Machine-learning estimates, not calculations

diamond cubic Si (space group Fd-3m), Na on Si's site next to interstitial Mn | ML-estimated hybrid DFT (HSE06) | association energy ((Na_Si-Mnᵢ) (q = +2) from Na_Si (q = 0) + Mnᵢ (q = +2), > 0 is attractive): 1.43 eV